Estimates from a network trained on simulations for known or invented materials (not calculations):

Task: estimate the ML-r2SCAN result for Cu4SnGe (space group #63).
Answer: volume-normalized absorption cross section of a small nanosphere in water (400–700 nm) 16.5 μm²/μm³

Task: estimate the ML-r2SCAN result for CuGa (space group C2/m).
Answer: volume-normalized absorption cross section of a small nanosphere in water (400–700 nm) 10.3 μm²/μm³

Q: What does ML-r2SCAN give for UTi8Al4 (space group #139)?
A: The volume-normalized absorption cross section of a small nanosphere in water (400–700 nm) is 13.8 μm²/μm³.

Task: estimate the ML-r2SCAN result for TaTi2N (space group #12).
Answer: volume-normalized absorption cross section of a small nanosphere in water (400–700 nm) 13.3 μm²/μm³

Task: estimate the ML-r2SCAN result for LaSc2Cr3InPt4W4 (space group #10).
Answer: volume-normalized absorption cross section of a small nanosphere in water (400–700 nm) 11.0 μm²/μm³

Q: What does ML-r2SCAN give for WCrPtZn (space group #216)?
A: The volume-normalized absorption cross section of a small nanosphere in water (400–700 nm) is 8.52 μm²/μm³.

Q: What does ML-r2SCAN give for Al2Ga7Cu (space group #65)?
A: The volume-normalized absorption cross section of a small nanosphere in water (400–700 nm) is 5.34 μm²/μm³.

Q: What does ML-r2SCAN give for ZrPtGe2 (space group #123)?
A: The volume-normalized absorption cross section of a small nanosphere in water (400–700 nm) is 13.4 μm²/μm³.

Q: What does ML-r2SCAN give for Sc2RuNa3 (space group Pm)?
A: The volume-normalized absorption cross section of a small nanosphere in water (400–700 nm) is 28.0 μm²/μm³.

Q: What does ML-r2SCAN give for CrOs3 (space group #194)?
A: The volume-normalized absorption cross section of a small nanosphere in water (400–700 nm) is 6.98 μm²/μm³.

Q: What does ML-r2SCAN give for HfGeSe (space group #129)?
A: The volume-normalized absorption cross section of a small nanosphere in water (400–700 nm) is 9.6 μm²/μm³.

Q: What does ML-r2SCAN give for Au2LaIr (space group #99)?
A: The volume-normalized absorption cross section of a small nanosphere in water (400–700 nm) is 14.1 μm²/μm³.

Task: estimate the ML-r2SCAN result for LaBa2Zr (space group #160).
Answer: volume-normalized absorption cross section of a small nanosphere in water (400–700 nm) 24.1 μm²/μm³

Q: What does ML-r²SCAN+rVV10 give for CaRuSb2 (space group #129)?
A: The volume-normalized absorption cross section of a small nanosphere in water (400–700 nm) is 22.2 μm²/μm³.

Q: What does ML-r2SCAN give for Sr2Rh4MgTl3 (space group #115)?
A: The volume-normalized absorption cross section of a small nanosphere in water (400–700 nm) is 22.3 μm²/μm³.

Q: What does ML-r²SCAN+rVV10 give for Bi17Te2 (space group #166)?
A: The volume-normalized absorption cross section of a small nanosphere in water (400–700 nm) is 7.16 μm²/μm³.

Q: What does ML-r2SCAN give for SrRh3B (space group #221)?
A: The volume-normalized absorption cross section of a small nanosphere in water (400–700 nm) is 16.3 μm²/μm³.

Q: What does ML-r2SCAN give for BaLa2Mg6 (space group P6/mmm)?
A: The volume-normalized absorption cross section of a small nanosphere in water (400–700 nm) is 23.6 μm²/μm³.

Q: What does ML-r2SCAN give for Zn2Mg3Ga (space group Cmmm)?
A: The volume-normalized absorption cross section of a small nanosphere in water (400–700 nm) is 9.3 μm²/μm³.

Q: What does ML-r2SCAN give for Y3Al2Ga4AgPt4 (space group #38)?
A: The volume-normalized absorption cross section of a small nanosphere in water (400–700 nm) is 16.8 μm²/μm³.

Task: estimate the ML-r2SCAN result for MgNiCu2 (space group #119).
Answer: volume-normalized absorption cross section of a small nanosphere in water (400–700 nm) 19.6 μm²/μm³

Q: What does ML-r2SCAN give for Ni2RhZn3 (space group #65)?
A: The volume-normalized absorption cross section of a small nanosphere in water (400–700 nm) is 20.3 μm²/μm³.

Task: estimate the ML-r2SCAN result for Pd4Ag3Sn (space group R-3m).
Answer: volume-normalized absorption cross section of a small nanosphere in water (400–700 nm) 25.2 μm²/μm³

Q: What does ML-r2SCAN give for Zn2TiIn (space group #123)?
A: The volume-normalized absorption cross section of a small nanosphere in water (400–700 nm) is 13.2 μm²/μm³.